Machine-learning estimates, not calculations

When an AuSn(0001) (P63/mmc)/CoSi2(110) (Fm-3m) junction is calculated with surrogate r²SCAN+rVV10, the work of separation is 2.3 J/m².
When Pm-3m YZn(100) on Fm-3m LaN(100) is calculated with surrogate r²SCAN+rVV10 (remark: this method failed a lab check: work of separation), the work of separation is 1.62 J/m².
We ran surrogate r²SCAN+rVV10 on a KSnAs(10-10) (P63mc)/Sr3Sn2O7(100) (Cmcm) junction and found that its work of separation is 0.72 J/m².
We ran surrogate r²SCAN+rVV10 on a NiAl(111) (Pm-3m)/ZrSi(001) (Cmcm) junction and found that its work of separation is 3.67 J/m².
We ran surrogate r²SCAN+rVV10 on a Pt3Si(11-1) (C2/m)/NbRh3(110) (Pm-3m) junction and found that its work of separation is 4.41 J/m².
We ran surrogate r²SCAN+rVV10 on an YMg(110) (Pm-3m)/Pt2B(10-10) (P63/mmc) junction and found that its work of separation is 3.83 J/m².
When a V5Si3(100) (I4/mcm)/AuBr(001) (P42/ncm) junction is calculated with surrogate r²SCAN+rVV10 (remark: this method failed a lab check: work of separation), the work of separation is 1.99 J/m².
When a Mo(100) (Im-3m)/AlTaO4(001) (Pbcn) junction is calculated with surrogate r²SCAN+rVV10 (remark: this method failed a lab check: work of separation), the work of separation is 1.87 J/m².
We ran surrogate r²SCAN+rVV10 on a Ti3AlN(100) (Pm-3m)/Li3PO4(101) (Pnma) junction (remark: this method failed a lab check: work of separation) and found that its work of separation is 0.86 J/m².
We ran surrogate r²SCAN+rVV10 on P63/mmc CuScO2(10-10) on Fd-3m Si(111) and found that its work of separation is 1.74 J/m².
We ran surrogate r²SCAN+rVV10 on Pnnm CuSe2(010) on Fd-3m MgIn2S4(100) (remark: this method failed a lab check: work of separation) and found that its work of separation is 0.25 J/m².
We ran surrogate r²SCAN+rVV10 on a Co(0001)/Re-terminated rhenium diboride-structured ReB2(0001) stack (remark: this method has passed no lab check, and failed one on pairs that react) and found that its work of separation is 5.21 J/m².
When Cmce CoGe2(201) on Pm-3m VIr3(110) is calculated with surrogate r²SCAN+rVV10, the work of separation is 4.26 J/m².
We ran surrogate r²SCAN+rVV10 on P63/mmc Lu(0001) on P63/mmc Mg(0001) and found that its work of separation is 2.01 J/m².
When a TiN(100) (Fm-3m)/PrMg2(110) (Fd-3m) junction is calculated with surrogate r²SCAN+rVV10, the work of separation is 1.7 J/m².
We ran surrogate r²SCAN+rVV10 on an YPd3(100) (Pm-3m)/LaMg2(100) (Fd-3m) junction and found that its work of separation is 3.18 J/m².
When P63/mmc Ti(0001) on Pm-3n Nb3Pt(100) is calculated with surrogate r²SCAN+rVV10, the work of separation is 4.8 J/m².
We ran surrogate r²SCAN+rVV10 on a Rb2O(100) (Fm-3m)/RuAl2(111) (Fddd) junction and found that its work of separation is 1.03 J/m².
We ran surrogate r²SCAN+rVV10 on a ScRh3(100) (Pm-3m)/Ta2B(101) (I4/mcm) junction and found that its work of separation is 5.75 J/m².
When a Zr3AlN(001) (Cmcm)/YPt3(111) (Pm-3m) junction is calculated with surrogate r²SCAN+rVV10, the work of separation is 3.73 J/m².
We ran surrogate r²SCAN+rVV10 on a PrSF(001) (P4/nmm)/BaTe(100) (Fm-3m) junction and found that its work of separation is 0.35 J/m².
We ran surrogate r²SCAN+rVV10 on a PbTiO3(100) (P4mm)/As2S3(010) (P21/c) junction and found that its work of separation is 0.55 J/m².
When a NiSb(10-11) (P63/mmc)/Sr2TiO4(001) (I4/mmm) junction is calculated with surrogate r²SCAN+rVV10 (remark: this method failed a lab check: work of separation), the work of separation is 1.15 J/m².
When a Tl(0001)/HfO2(111) (baddeleyite type) stack is calculated with surrogate r²SCAN+rVV10 (remark: this method failed a lab check: a work of adhesion's change between two substrates), the work of separation is 0.5 J/m².